Estimates, from a fitted model

The ML-estimated Knoop hardness of Pt0.3Ni0.7 intermetallic equals 0.78 GPa.
// the hafnium titanium germanide Hf1.8Ti0.2Ge: ML-estimated nanoindentation hardness is 20 gigapascals